Machine-learning estimates for materials that may not exist (not simulated directly).

## Ca2ZrO4 (space group Pbam), Al_Zr, defect formation energy minimized over growth conditions
ML-r2SCAN with HSE06 band edges results
remark: further charges may be stable
formation energy with Fermi level in mid gap: 0.71 eV

## Y2CI2 (space group R-3m)
ML-r2SCAN+D4 results
shear modulus: 19.9 GPa

## Sr5Ta4O15 (space group P-3m1), Cl_O, defect formation energy minimized over growth conditions
ML-r2SCAN with HSE06 band edges results
remark: further charges may be stable
formation energy with Fermi level in mid gap: 0.40 eV

## PbBi2Se4 in bilayer form
ML-r2SCAN+rVV10 results
remark: this method failed a lab check
work of separation: 0.294 J/m²

## ZnV2F12 (space group R-3)
ML-r2SCAN+U+rVV10 results
estimated band gap: 3.30 eV

## W0.57Sc0.43O1.626N0.486 glass
ML-r2SCAN+rVV10 results
remark: a learned potential made the glass
density: 6.03 g/cm³

## ZrSiS/HfSe2 monolayer junction
ML-r2SCAN+rVV10 results
unrelaxed work of separation: 0.27 J/m²

## CdAl4P4S (space group Pmn21), carriers: holes
ML-HSE06 with spin-orbit coupling where it matters, averaged at 300 K, over all directions results
mean hole mass in HSE06: 0.78 mₑ

## 47.1Al2O3–18.2La2O3–34.7SiO2 glass (mol%)
ML-r2SCAN with HSE06's shift results
remark: a learned potential made the glass; this method failed a lab check
estimated Tauc gap: 6.38 eV

## Ni3V2O8(1 -1 0) surface (space group P-1)
ML-r2SCAN+U+rVV10 results
surface energy: 1.05 J/m²

## Pb2FeWO6 (space group Immm), Fe–W exchange defect, charge: 0
ML-r2SCAN+U results
energy to exchange two nearby atoms: 1.42 eV

## Heusler YPd2Sn(1 1 1) surface
ML-r2SCAN results
work function: 4.57 eV

## Cs3Hg2Bi12I12Br5 (space group R-3)
ML-r2SCAN results
estimated band gap: 1.22 eV

## As35Pb42Se23 glass
ML-r2SCAN+rVV10 results
remark: a learned potential made the glass
density: 6.99 g/cm³

## Cs2Pt3 (space group Immm)
ML-PBEsol+SOC results
resistivity at 300 K: 25.3 μΩ cm

## Sr2US6 (space group P42/nmc)
ML-r2SCAN+rVV10 results
formation energy: -1.75 eV per atom